Estimated by a model fitted to DFT

Calculations on a film of hexagonal Pt2B(0001) on tetragonal CuGaS2(110) with ML-r2SCAN+rVV10 (remark: this method failed a lab check: work of separation) yield a work of separation of 1.58 J/m². With ML-r2SCAN+rVV10, we obtain for a Ca(001)/SiC(11−20) (4H type) stack (remark: this method failed its lab check) a work of separation of 2.32 J/m². Calculations on a film of orthorhombic CuTe(001) on monoclinic TaS3(10-1) with ML-r2SCAN+rVV10 yield a work of separation of 0.24 J/m². With ML-r2SCAN+rVV10, we obtain for R-3m PdCoO2(01-15) on R-3m RbSmS2(0001) (remark: this method failed a lab check: work of separation) a work of separation of 0.67 J/m². With ML-r2SCAN+rVV10, we obtain for Fm-3m Ag(100) on Pnma LaLuO3(100) (remark: this method failed a lab check: work of separation) a work of separation of 1 J/m². Calculations on a film of trigonal HfTe2(0001) on cubic Rb2TeCl6(111) with ML-r2SCAN+rVV10 (remark: this method failed a lab check: work of separation) yield a work of separation of 0.21 J/m². Calculations on Fm-3m Ir2P(100) on Im-3m Nb(110) with ML-r2SCAN+rVV10 yield a work of separation of 6.7 J/m². Calculations on an Ir(001)/rock salt-structured HfC(110) stack with ML-r2SCAN+rVV10 (remark: this method has passed no lab check, and failed one on pairs that react) yield a work of separation of 5.51 J/m². With ML-r2SCAN+rVV10, we obtain for a film of cubic PbTiO3(100) on tetragonal BaO2(001) a work of separation of 1.4 J/m². Calculations on P63mc InN(10-10) on R3m KBrO3(11-20) with ML-r2SCAN+rVV10 yield a work of separation of 0.75 J/m². With ML-r2SCAN+rVV10, we obtain for a film of tetragonal TiAl(110) on α-Pt2Si(112) a work of separation of 3.53 J/m². Calculations on a film of α-BiTaO4(010) on cubic Rb2O(111) with ML-r2SCAN+rVV10 yield a work of separation of 1.1 J/m².